RbKTl2Te4 [I422]; ML-r2SCAN and r2SCAN+rVV10; optical permittivity ε_opt 8.6
Li3Mg2USe6 (20-1) [C2/m], from the bulk band edges; ML-hybrid DFT (HSE06); ionisation energy 5.61 eV
BiSCl (bismuth thiochloride) [Pmmn]; ML-r2SCAN+rVV10; shear modulus 14.1 GPa
AgInAs2Se6 [P-31c]; ML-r2SCAN+rVV10; estimated VBM–CBM gap 0.65 eV
Pd2Ge contact on ZnSe(001); ML-DFT (r2SCAN); areal energy density of the interface 1.18 J/m2
CaCu2Ge2 [I4/mmm]; ML-DFT (r2SCAN); room-temperature resistivity 10.2 μΩ cm
ScGa2Pt3 [P4/mmm]; ML-DFT (r2SCAN); free-carrier plasma frequency 5.87 eV
Al0.0625Ga0.9375As/GaAs0.6875P0.3125 on GaAs(110); ML-HSE06 with spin–orbit coupling (remark: this method failed a lab check); VBO (first layer − the second layer) 0.06 eV
SiF4 [I-43m]; ML-r2SCAN+rVV10; shear modulus 5.6 GPa
BaLaAuTeSe2 [Cmcm], strontium substitutional on gold (Sr_Au); ML-r2SCAN+rVV10 with HSE06 band edges (remark: further charges may be stable); donor level (+/0) above Ev 1.69 eV
FeRe2O8 [C2/m], (101) surface; ML-r2SCAN+U; ionisation energy 6.45 eV
non-crystalline Al2O3-MgO-SiO2 (molar ratio 23.5:38.3:38.3); ML-r2SCAN+rVV10 (remark: a learned potential made the glass); formation energy per atom (E_form) -3.07 eV per atom
non-crystalline La0.46Zr0.37Hf0.17O0.69N0.72; ML-DFT (r2SCAN) (remark: a learned potential made the glass); static relative permittivity εr 27.0
CuRhSe2 [R-3m]; ML-QSGW; estimated VBM–CBM gap 1.32 eV
non-crystalline Te62Si27Sn11; ML-r2SCAN+rVV10 (remark: a learned potential made the glass); Young's modulus of elasticity 19.3 GPa
KSnAs(10-10) on top of BaF2(111); ML-r2SCAN+rVV10 (remark: this method failed a lab check); work of separation 0.37 J/m2
Sc2GaAl [P4/mmm]; ML-DFT (r2SCAN); heat of formation -0.56 eV per atom
RhSb2 (rhodium diantimonide) [Pnnm], (011) slab; ML-DFT (r2SCAN); γ_surf 0.94 J/m2
Tm(0001) on top of tetragonal BaTiO3(100); ML-r2SCAN+rVV10 (remark: this method failed a lab check); work of separation 3.21 J/m2
non-crystalline ZrO2-Y2O3-Ta2O5 (molar ratio 61.1:26.4:12.5); ML-r2SCAN+rVV10 (remark: a learned potential made the glass); gravimetric density 6.01 g/cc
CaGeP2 [C2/c]; ML-HSE06+D3; estimated VBM–CBM gap 1.49 eV
Al2InFeCo2 (170) [Cmcm]; an ML model of the study of adsorption in HSE06 (starting from r2SCAN's structures); HSE06 adsorption energy of H -0.69 eV
V(O2)Cl4 [Pm]; ML-r2SCAN+rVV10; estimated VBM–CBM gap 0.98 eV
RbI(100) deposited on MgAl2Se4(0001); ML-r2SCAN+rVV10 with HSE06 band edges; VBO (film − the substrate) -0.59 eV